Estimates, from a fitted model

# ML-estimated Poisson's ratio ν; ML-estimated total thermal conductivity [W/(cm K)]; ML-estimated enthalpy of formation ΔH_f [eV per atom]; ML-estimated Debye temperature [K]; ML-estimated melting temperature [K]
As2P2F (#64): 0.25, 0.0361, -0.53, 235, 640
Sn7P4O20: 0.25, 0.0283, -2.07, 303, 1100
CaMn: 0.25, 0.059, 0.02, 255, 1100
Ni0.8Co0.2: 0.30, 1.24, -0.03, 460, 1700
Al0.6Ga1.4BaSe4: 0.26, 0.0099, -1.35, 212, 1300
Mg3B2: 0.22, 0.71, -0.13, 648, 1300
Cu3Ga4Sr8N5: 0.25, 0.0484, -0.64, 299, 1200
Zr0.85P0.15Se0.9: 0.27, 0.0328, -1.58, 306, 2000
Ti0.98Zr0.02C0.14N0.77: 0.21, 0.386, -1.69, 862, 3100
Ce0.06Nb0.94: 0.40, 0.220, -0.01, 249, 2300
Bi3Rb3H5N: 0.26, 0.0107, -0.25, 140, 570
V3Al4Zr2N: 0.22, 0.056, -0.67, 508, 1900
MgSb: 0.27, 0.0290, -0.37, 248, 1000
Co2NbYSb2: 0.26, 0.067, -0.67, 379, 1700